# Predictions of a model fitted to DFT (not first-principles results)

ZnYInS4 (I-4) / ML-r2SCAN, quasi-harmonic to first order / mean linear thermal expansion at 300 K by r2SCAN: 7 10⁻⁶/K
bcc cobalt, isolated Si solute atom / ML-DFT (r2SCAN) / heat of solution from its element: -1.2 eV
GaSb(100)/Ti2AlN interface / ML-r2SCAN with HSE06 band edges (remark: this method failed a lab check) / electron barrier: 0.4 eV
ZrMo7Se8S8 (C2/c) / ML-r2SCAN+rVV10 (remark: without LO-TO splitting) / highest zone-center phonon: 440 cm-1
Pb(001) on SrHfO3(001) (orthorhombic perovskite structure) / ML-r2SCAN+rVV10 (remark: this method failed a lab check) / work of separation: 0.6 J/m²
Na impurity in Ru at T = 700 K / ML-DFT (r2SCAN) / free energy of segregation to grain boundaries: -0.9 eV
In2AsP(001)/Nb3Ge interface / ML-DFT (r2SCAN) / interface energy: 0.1 J/m²
MnNi2CdSb2 (I-42d), (102) surface / ML-DFT (r2SCAN) / surface energy: 1.1 J/m2
Zn0.0625Cd0.9375S0.75Se0.25/Al0.125Ga0.875As0.0625Sb0.9375 grown on InAs0.0625P0.9375(110) / ML-HSE06 + spin-orbit coupling (remark: this method failed a lab check) / hole barrier from the first layer into the second: -2.0 eV
amorphous Si52La25B23 oxide / ML-r2SCAN+rVV10 (remark: a learned potential made the glass) / Young's modulus: 61 GPa
Ga2AsP(001)/V3Sn interface / ML-r2SCAN with HSE06 band edges (remark: this method failed a lab check) / electron barrier: 1.1 eV
Ba16CuHf3O24 (P-1), (211) surface / ML-DFT (r2SCAN) / surface energy: 0.7 J/m2
Fe4Pd3As4 (P-43m), (100) surface / ML-DFT (r2SCAN) / work function: 4.7 eV
MnSb(10-10)/MoSi2(110) / ML-r2SCAN+rVV10 (remark: this method failed a lab check) / work of separation: 1.7 J/m²
β-(Al0.25Ga0.75)2O3/β-Al1.25In0.5Ga0.25O3 grown on β-In0.5Ga1.5O3(001) / an ML model of a dielectric-dependent hybrid + spin-orbit coupling (remark: this method failed a lab check) / hole barrier from the first layer into the second: 0.3 eV
amorphous La38Sr35B27 oxide / ML-r2SCAN+rVV10 (remark: a learned potential made the glass) / density: 4.9 g/cm³
body-centered cubic niobium metal, isolated Co solute atom / ML-DFT (r2SCAN) / heat of solution from its element: 0.3 eV
Yb(111)/YGe3(010) / ML-r2SCAN+rVV10 (remark: this method failed a lab check) / work of separation: 3.3 J/m²
MoSi2(110)/ML α-In2Se3 (tetrahedral In down) contact / ML-r2SCAN+rVV10 / unrelaxed work of separation: 1.4 J/m²
Li7NbO6 (R3) / ML-DFT (r2SCAN) (remark: without LO-TO splitting) / highest zone-center phonon: 743 cm-1
Ag8Te (P4/nmm), (001) surface / ML-r2SCAN+rVV10 / work function: 4.7 eV
Th2Zr2TlBi (P1), (101) surface / ML-DFT (r2SCAN) / work function: 3.5 eV
CsLa3CBr6 (C2/m) / ML-r2SCAN+rVV10 / hole mass: 2.7 m_e
melt-quenched amorphous Zr0.87Al0.13O1.94 / ML-r2SCAN+rVV10 (remark: a learned potential made the glass) / Young's modulus: 142 GPa